Machine-learning estimates, not calculations

Task: estimate the ML-HSE06 result for a vacant gallium site adjacent to the indium self-interstitial in IGZO (P2/m) (an ordered alloy).
Answer: binding energy (positive if they attract) (v_Ga(-3) + In_i(+3) → v_Ga–In_i(0)) 5.64 eV

Q: What does surrogate HSE06 give for an arsenic dopant on a hafnium site adjacent to a lutetium dopant on a hafnium site in baddeleyite-type hafnium dioxide (remark: shallow levels aren't counted)?
A: The transition level above valence band (-2/-4) is 5.08 eV.

Task: estimate the estimated HSE06 result for Ca on Ga's site next to Te on N's site in wurtzite GaN (P63mc) (remark: shallow levels aren't counted).
Answer: transition level below conduction band (+4/+3) 3.12 eV

Task: estimate the surrogate HSE06 result for Be on Y's site next to C on O's site in cubic Y2O3 (Ia-3).
Answer: binding energy (positive if they attract) (Be_Y(-1) + C_O(+4) → Be_Y–C_O(+3)) 3.96 eV

Task: estimate the estimated HSE06 result for a scandium dopant on a carbon site adjacent to a nitrogen interstitial in 4H-silicon carbide (P6_3mc) (remark: shallow levels aren't counted).
Answer: transition level below conduction band (+2/+1) 2.36 eV

Task: estimate the ML-estimated HSE06 result for a strontium dopant on a gallium site adjacent to a zinc dopant on a gallium site in beta-gallia.
Answer: binding energy (positive if they attract) (Fermi level at the conduction band's bottom) -0.36 eV

Q: What does ML-predicted HSE06 give for Li on Al's site next to Sn on Al's site in α-Al2O3 (R-3c)?
A: The binding energy (positive if they attract) (between neutral defects) is 5.56 eV.

Task: estimate the surrogate HSE06 result for a sodium dopant on a zirconium site adjacent to a tungsten dopant on a zirconium site in monoclinic zirconium oxide.
Answer: binding energy (positive if they attract) (between neutral defects) 5.53 eV

Task: estimate the ML-predicted HSE06 result for an indium dopant on a beryllium site adjacent to a copper interstitial in wurtzite beryllia (remark: shallow levels aren't counted).
Answer: transition level above valence band (0/-1) 7.91 eV

Q: What does estimated HSE06 give for Cr on Ge's site next to Sn on Ge's site in diamond-cubic Ge (Fd-3m)?
A: The binding energy (positive if they attract) (between neutral defects) is 0.01 eV.

Task: estimate the ML-predicted HSE06 result for a silver dopant on a silicon site adjacent to a vacant nitrogen site in beta-silicon nitride.
Answer: binding energy (positive if they attract) (Ag_Si(-3) + v_N(0) → Ag_Si–v_N(-3)) 2.54 eV

Q: What does ML-HSE06 give for a beryllium dopant on a hafnium site adjacent to a nitrogen dopant on an oxygen site in HZO (Pc) (an ordered alloy)?
A: The binding energy (positive if they attract) (between neutral defects) is 3.28 eV.

Q: What does estimated HSE06 give for a vacant oxygen site adjacent to a fluorine interstitial in bixbyite indium sesquioxide?
A: The binding energy (positive if they attract) (between neutral defects) is 3.04 eV.

Q: What does ML-r2SCAN give for Sn_{i} diffusion in zinc blende gallium antimonide (neutral charge state)?
A: The migration barrier is 0.77 eV.

Task: estimate the surrogate HSE06 result for As on O's site next to interstitial Ni in Cu2O (Pn-3m) (remark: shallow levels aren't counted).
Answer: transition level above valence band (0/-1) 1.51 eV

Q: What does ML-HSE06 give for an arsenic dopant on a silicon site adjacent to a carbon interstitial in low quartz (silicon dioxide) (remark: shallow levels aren't counted)?
A: The transition level above valence band (+2/+1) is 0.96 eV.

Q: What does surrogate HSE06 give for Mg on Ti's site next to interstitial Cu in rutile TiO2 (P42/mnm)?
A: The binding energy (positive if they attract) (between neutral defects) is 4.56 eV.

Q: What does ML-predicted HSE06 give for a germanium dopant on an indium site adjacent to a manganese dopant on an indium site in zinc blende indium(III) phosphide (F-43m) (remark: shallow levels aren't counted)?
A: The transition level above valence band (+1/0) is 0.23 eV.

Q: What does ML-estimated HSE06 give for a copper dopant on a zinc site adjacent to a hafnium dopant on a zinc site in cubic zinc telluride?
A: The binding energy (positive if they attract) (Cu_Zn(-1) + Hf_Zn(+2) → Cu_Zn–Hf_Zn(+1)) is 0.64 eV.

Task: estimate the ML-HSE06 result for a molybdenum dopant on an aluminum site adjacent to a hydrogen interstitial in rhombohedral lanthanum aluminum oxide.
Answer: binding energy (positive if they attract) (Mo_Al(0) + H_i(-1) → Mo_Al–H_i(-1)) 0.7 eV

Task: estimate the estimated HSE06 result for a carbon dopant on a sulfur site adjacent to a hafnium dopant on a molybdenum site in 2H-molybdenum(IV) sulfide (P6_3/mmc).
Answer: binding energy (positive if they attract) (between neutral defects) 0.6 eV

Q: What does ML-predicted HSE06 give for a silicon dopant on a germanium site adjacent to a nickel interstitial in rutile germanium oxide?
A: The binding energy (positive if they attract) (Fermi level at the valence band's top) is 0.16 eV.

Q: What does ML-estimated HSE06 give for a magnesium dopant on an aluminum site adjacent to a sodium dopant on an aluminum site in wurtzite aluminum nitride (P6_3mc) (remark: shallow levels aren't counted)?
A: The transition level above valence band (-2/-3) is 2.58 eV.

Task: estimate the ML-HSE06 result for antisite nitrogen on the silicon sublattice adjacent to a chlorine interstitial in sinoite (disilicon dinitride oxide) (remark: shallow levels aren't counted).
Answer: transition level above valence band (-1/-2) 3.99 eV

Task: estimate the estimated HSE06 result for a hafnium dopant on a germanium site adjacent to an oxygen interstitial in zinc blende SiGe (an ordered alloy).
Answer: binding energy (positive if they attract) (Hf_Ge(0) + O_i(0) → Hf_Ge–O_i(0)) 0.6 eV

Q: What does ML-estimated r2SCAN give for As_{i} diffusion in diamond-cubic carbon (1- charge state)?
A: The migration barrier is 5.13 eV.

Q: What does ML-HSE06 give for As on B's site next to O on N's site in h-BN (P63/mmc)?
A: The binding energy (positive if they attract) (Fermi level at the valence band's top) is -2.67 eV.

Task: estimate the surrogate HSE06 result for a gallium dopant on a calcium site adjacent to a nitrogen dopant on a fluorine site in α-calcium fluoride.
Answer: binding energy (positive if they attract) (between neutral defects) 5.66 eV

Task: estimate the ML-estimated HSE06 result for Ba on Mg's site next to F on O's site in MgO (Fm-3m) (remark: shallow levels aren't counted).
Answer: transition level above valence band (+2/+1) 0.19 eV

Task: estimate the ML-predicted HSE06 result for diffusion of silicon-site carbon via silicon vacancies in diamond-cubic silicon (2+ charge state).
Answer: migration barrier 2.43 eV

Q: What does estimated r2SCAN give for Co migration by the interstitial mechanism in ZnS (F-43m) (zinc-blende, charge +3)?
A: The migration barrier is 1.03 eV.